{"compound": "TiAlLiO4(011) surface", "space_group": "Imma", "system": "from the bulk band edges", "method": "ML-HSE06", "ionization potential [eV]": 6.6}
{"compound": "K2S3", "space_group": "P42/mnm", "system": "(211) surface, from the bulk band edges", "method": "ML-HSE06", "ionization potential [eV]": 4.5}
{"compound": "Ca4MgSe5", "space_group": "Immm", "system": "(112) surface, from the bulk band edges", "method": "ML-HSE06", "ionization potential [eV]": 5.3}
{"compound": "Zn2CaP2(10-12) surface", "space_group": "P-3m1", "system": "from the bulk band edges", "method": "ML-r2SCAN", "ionization potential [eV]": 4.2}
{"compound": "CoBa2F6(100) surface", "space_group": "P2_1/c", "system": "from the bulk band edges", "method": "ML-HSE06", "ionization potential [eV]": 5.9}
{"compound": "silver orthophosphate(011) surface", "space_group": "P2/c", "system": "from the bulk band edges", "method": "ML-HSE06", "ionization potential [eV]": 6.4}
{"compound": "Ag2BaO2(001) surface", "space_group": "I4_1/amd", "system": "from the bulk band edges", "method": "ML-r2SCAN", "ionization potential [eV]": 4.0}
{"compound": "GaAlGeO5(10-10) surface", "space_group": "P-3", "system": "from the bulk band edges", "method": "ML-r2SCAN", "ionization potential [eV]": 7.8}